Estimated by a model fitted to DFT

Crystal, Method, Remark, Work of separation [J/m²]
Al(100) (Fm-3m)/KErS₂(0001) (R-3m) junction, ML-r2SCAN+rVV10, this method failed a lab check: work of separation, 0.25
MgRh₂O₄(110) (Fd-3m)/CuGaO₂(01-12) (R-3m) junction, ML-r2SCAN+rVV10, -, 1.64
R-3m PtCoO2(0001) on Fm-3m ZrB12(110), ML-r2SCAN+rVV10, -, 5.82
LuRh₂(110) (Fd-3m)/ZrB₁₂(110) (Fm-3m) junction, ML-r2SCAN+rVV10, -, 4.98
Tm(0001) (P6₃/mmc)/Mo₃Te₄(10-11) (R-3) junction, ML-r2SCAN+rVV10, -, 2.49
Hf(0001) coating on O-terminated PtCoO₂(01−11) (delafossite structure), ML-r2SCAN+rVV10, "this method has passed no lab check, and failed one on pairs that react", 5.38
Sn(110) (I4₁/amd)/W₅Si₃(101) (I4/mcm) junction, ML-r2SCAN+rVV10, -, 2.31
Pmmn Cu3Al(001) on P4/mmm TiAl(001), ML-r2SCAN+rVV10, -, 3.83
P63/mmc Lu(0001) on P21/m Ir4Si5(001), ML-r2SCAN+rVV10, -, 4.37
Fm-3m VN(100) on P-6m2 WC(10-11), ML-r2SCAN+rVV10, -, 3.55
Ba₃SnO(100) (Pm-3m)/Nb₃Te(111) (Pm-3n) junction, ML-r2SCAN+rVV10, -, 1.81
TbZn(100) (Pm-3m)/Ni₂B(110) (I4/mcm) junction, ML-r2SCAN+rVV10, -, 4.07